Estimated by a model fitted to DFT

cubic magnesium sulfide (100) on top of α-Cr2O3 (01-12)
functional: surrogate r²SCAN+rVV10
work of separation per unit area: 1.77 J m-2